ML estimates for known or invented materials (not simulated directly).

amorphous W63Hf10B18Zr9 | ML-DFT-r2SCAN (remark: a learned potential made the glass; the modulus is about 15% above a fully relaxed glass's) | Young modulus 205 GPa
amorphous aluminum silicon lithium oxide (Si/(Al+Si+Li) = 0.2, Li/(Al+Si+Li) = 0.19) | ML-r2SCAN+rVV10 (remark: a learned potential made the glass) | Young modulus 112 GPa
monoclinic La$_3$RhIn in C2/m | ML-DFT-r2SCAN | formation energy -0.60 eV per atom
Ta4ZnNi in P4/mcc | ML-r2SCAN, quasi-harmonic to first order | r²SCAN orientation-averaged coefficient of linear thermal expansion at room temperature 6.8 ×10⁻⁶ K⁻¹
monoclinic Y(OH)S in P2$_1$/m | ML-DFT-HSE06 | predicted bandgap energy 3.76 eV
monoclinic NaCaPd$_2$Si in C2 | ML-DFT-r2SCAN | predicted bandgap energy 0.00 eV
cubic ZrMgAgGa in F$\bar{4}$3m | ML-DFT-HSE06 | predicted bandgap energy 0.00 eV
Cu2InAlS4 in I-42m, Si on Al's site, in the growth that favours it most | ML-r2SCAN with HSE06 band edges (remark: further charges may be stable) | midgap formation energy 0.35 eV